Estimated by a model fitted to DFT

P63/mmc Ta2AlC(0001) on Fd-3m YPt2(110); ML-estimated r2SCAN+rVV10; work of separation (WoS) 4.54 J m-2
monoclinic InNbO4 (010) covered by cubic Li (100); ML-estimated r2SCAN+rVV10 (remark: this method failed a lab check: work of separation); work of separation (WoS) 2.39 J m-2
P63/mmc V2AlC(0001) on P-421m AgYTe2(001); ML-estimated r2SCAN+rVV10 (remark: this method failed a lab check: work of separation); work of separation (WoS) 2.05 J m-2
P42/m La2Pd2O5(100) on F-43m InP(110); ML-estimated r2SCAN+rVV10; work of separation (WoS) 1.06 J m-2
Ba (110) coating on MoO2 (−101); ML-estimated r2SCAN+rVV10 (remark: this method has passed no lab check, and failed one on pairs that react); interfacial cleavage energy 2.21 J m-2
tetragonal Ta3B2 (110) covered by tetragonal IrO2 (100); ML-estimated r2SCAN+rVV10; work of separation (WoS) 5.78 J m-2
cubic RbBr (100) covered by tetragonal Ti5Si4 (101); ML-estimated r2SCAN+rVV10 (remark: this method failed a lab check: work of separation); work of separation (WoS) 0.56 J m-2
orthorhombic Si2CN4 (100) covered by TiSi2 (010) [Fddd]; ML-estimated r2SCAN+rVV10 (remark: this method failed a lab check: work of separation); work of separation (WoS) 1.43 J m-2
cubic Ta (100) covered by cubic Mo3Ga (100); ML-estimated r2SCAN+rVV10; work of separation (WoS) 4.91 J m-2
cubic Ge (111) covered by cubic TbN (100); ML-estimated r2SCAN+rVV10; work of separation (WoS) 1.32 J m-2
orthorhombic K2S3 (010) covered by cubic Nb (100); ML-estimated r2SCAN+rVV10 (remark: this method failed a lab check: work of separation); work of separation (WoS) 3.7 J m-2
rhombohedral AgScO2 (01-12) covered by cubic Sr3SnO (100); ML-estimated r2SCAN+rVV10 (remark: this method failed a lab check: work of separation); work of separation (WoS) 1.49 J m-2
P63/mcm Hf5Si3(10-10) on Fm-3m HgPo(110); ML-estimated r2SCAN+rVV10; work of separation (WoS) 2.77 J m-2
rhombohedral RbTmS2 (10-14) covered by cubic NiAl (110); ML-estimated r2SCAN+rVV10 (remark: this method failed a lab check: work of separation); work of separation (WoS) 1 J m-2
Fd-3m C(110) on I4/mmm Pr2O2Te(103); ML-estimated r2SCAN+rVV10; work of separation (WoS) 1.41 J m-2
RuAl (110) coating on N-terminated ε-TaN-structured TaN (11−21); ML-estimated r2SCAN+rVV10 (remark: this method has passed no lab check, and failed one on pairs that react); interfacial cleavage energy 3.32 J m-2
P42/mnm MoO2(001) on Pm-3n W(110); ML-estimated r2SCAN+rVV10; work of separation (WoS) 3.52 J m-2
monoclinic Ba3As14 (010) covered by cubic Ni3Ge (110); ML-estimated r2SCAN+rVV10 (remark: this method failed a lab check: work of separation); work of separation (WoS) 2.6 J m-2
cubic Ti3AlN (110) covered by cubic Ta (100); ML-estimated r2SCAN+rVV10; work of separation (WoS) 4.56 J m-2
cubic Pd3Sn (110) covered by cubic NiAl (110); ML-estimated r2SCAN+rVV10; work of separation (WoS) 3.46 J m-2
GaSe (0001) [P6_3/mmc] covered by rhombohedral PtCoO2 (0001); ML-estimated r2SCAN+rVV10 (remark: this method failed a lab check: work of separation); work of separation (WoS) 2.07 J m-2
monoclinic Ba2Bi2O5 (100) covered by orthorhombic MoP2 (021); ML-estimated r2SCAN+rVV10 (remark: this method failed a lab check: work of separation); work of separation (WoS) 1.28 J m-2
cubic ThN (111) covered by cubic RhSi (111); ML-estimated r2SCAN+rVV10; work of separation (WoS) 4.47 J m-2
tetragonal WSi2 (001) covered by cubic Yb (111); ML-estimated r2SCAN+rVV10; work of separation (WoS) 2.98 J m-2